Rough figures, taken from calculations and perturbed at random

Q: What does approximate HSE06 give for a nearest-neighbor pair of Si substituting for Hf and a C atom occupying an O site in HfZrO4 (Pc) (an ordered alloy)?
A: The binding energy (positive if they attract) (C_O(-2) + Si_Hf(0) → C_O–Si_Hf(-2)) is 1.04 eV.